Output of a DFT surrogate for real and hypothetical materials (not calculations)

MgGeSi₃O₉ (P-6c2) / ML-r2SCAN meta-GGA / total infrared absorption intensity 10594 km/mol